Output of a DFT surrogate (not first-principles results)

cubic BeSe(100) deposited on orthorhombic Rb2P3(111) by ML-r2SCAN+rVV10 with HSE06 band edges -> VBO (BeSe − Rb2P3) -1.2 eV
monolayer GaSe on graphite by ML-r2SCAN+rVV10 -> ideal work of separation (unrelaxed) 0.3 J/m²